Estimated by a model fitted to DFT

| Crystal | Case | Method | Pair binding energy (Ba_Hf(-2) + v_Hf(-4) → Ba_Hf–v_Hf(-6)) [eV] |
|---|---|---|---|
| m-HfO2 | Ba on Hf's site next to a vacancy of Hf | surrogate HSE06 | -0.52 |